Estimates, from a fitted model

For each compound: ML-estimated static permittivity; ML-estimated thermal conductivity [W/(m K)]
AuNaO6Sr4: 12 1.75
tetragonal Ca2MgGe2O7 [P-421m]: 13 2.30
BaSrGe4O4N4: 11 3.53
CaMg3Ti4O12: 77 2.92
PbTi0.86Hf0.14O3: 120 1.82
rubidium phosphide (Rb3P): 11 0.76
NiSc2S4: 16 2.64
CaHfSb4Se6S3: 80 0.66